Formula, Space group, Method, Remark, Predicted energy band gap [eV]
Nd3NaTe4, "Pm-3m, #221", ML-HSE06, 4f levels left out, 0.00
MgPd2Se3, "Pmn21, #31", ML-HSE06, -, 0.19